Estimates from a network trained on simulations for possibly hypothetical materials (not first-principles results)

| crystal | space group | method | surface energy [J/m²] |
|---|---|---|---|
| (1 0 2)-oriented Ca$_{2}$OCl$_{2}$ surface | Pnma | ML-r²SCAN | 0.42 |